Estimates for ideal, clean interfaces

film of Ba (110) on Mo-ended SrMoO3 (001) by estimated r²SCAN+rVV10 (remark: this method has passed no lab check, and failed one on pairs that react) -> ideal work of separation (W_sep) 1.9 J/m2